Neural-network predictions for materials that may not exist (not first-principles results)

- Sc8Mn4NbMo3 (No. 123): ML-r2SCAN meta-GGA shear modulus 33.9 GPa
- Cd2Si4Ag8Te7S7 (No. 9), (22-1) surface plane: ML-RPBE adsorption energy of C by RPBE 4.07 eV